Crystal	Symmetry	System	Method	Remark	Result
LaScO2Te(010)	Cmcm	-	ML-r²SCAN	-	IP 5.8 eV
NaCsSe	P4/nmm	-	ML-PBEsol	-	G 10 GPa
Co3SbO3	C2/m	-	ML-r²SCAN	-	effective mass of electrons 1.4 mₑ
Hf5Zr4Al4CrCu	P4/mmm	-	ML-r²SCAN	-	ω_p 2.7 eV
MgRh2	P63/mmc	-	ML-r²SCAN	-	resistivity ρ at 300 K 30 uOhm cm
cubic Ni(100) on tetragonal AgInTe2(110)	-	-	ML-r²SCAN+rVV10	this method failed a lab check	W_sep 2.1 J/m^2
Y2PdGa	Amm2	-	ML-r²SCAN	-	bulk modulus K 77 GPa
Ir(001)/Si2N2O(110) (sinoite structure)	-	-	ML-r²SCAN+rVV10 with HSE06 band edges	-	Schottky barrier to the conduction band 4.4 eV
Zr6Mg5	Immm	(001) surface	ML-r²SCAN+rVV10	-	workfunction 3.8 eV
largely disordered LaMg in contact with HfSiO4	-	-	ML-r²SCAN	a learned potential made the glass; this method failed a lab check	effective work function 3.6 eV
YbAlTiO5	Cmc21	at 300 K	ML-r²SCAN+U	-	lattice contribution to thermal conductivity in the isotopically pure limit 7 W/mK
P30H44S4	P-1	-	ML-r²SCAN+rVV10	-	hole effective mass 6 mₑ
U(NO2)3	R3m	-	ML-r²SCAN	-	effective mass of electrons 13 mₑ
RbLiSe	Pnma	-	ML-HSE06	-	estimated band-gap energy 3.4 eV
AgTaO3–PbGeO3 heterointerface, (001) orientation, at the in-plane lattice constant of NaNb0.75Sb0.25O3	-	-	an ML model of a dielectric-dependent hybrid with spin–orbit coupling	this method failed a lab check	ΔE_v (AgTaO3 relative to PbGeO3) -0.2 eV
P-3m1 CaMg2N2(0001) on I4/mmm Zn4As2O(101)	-	-	ML-r²SCAN+rVV10	this method failed a lab check	W_sep 1.2 J/m^2
amorphous Al11Te89	-	-	ML-r²SCAN+rVV10	a learned potential made the glass	energy of formation ΔE_f 0.0 eV per atom
C8H18Mg2Cl4N2O6	P21/c	-	ML-HSE06	-	estimated band-gap energy 6.9 eV
RhGa12Cu6	P-1	-	ML-r²SCAN	-	formation energy -0.1 eV per atom
Cr2Mo4O9	P-3	-	ML-HSE06	-	estimated band-gap energy 2.2 eV
ZrNbCCl	R3m	-	ML-r²SCAN	-	bulk modulus K 61 GPa
amorphous Mo64In36 oxide	-	-	ML-r²SCAN+rVV10	a learned potential made the glass	energy of formation ΔE_f -2.2 eV per atom
Ba5HfGe2F22	Pc	at 300 K	ML-r²SCAN	-	lattice contribution to thermal conductivity in the isotopically pure limit 0.7 W/mK
C6H7IN2S	P21	-	ML-r²SCAN+rVV10	-	estimated band-gap energy 2.8 eV